tetragonal HfAl₇Cr₃₅Pd₆Pt₁₉ in P4mm, #99 by ML-r²SCAN => electron-phonon resistivity at 300 K 54 μΩ cm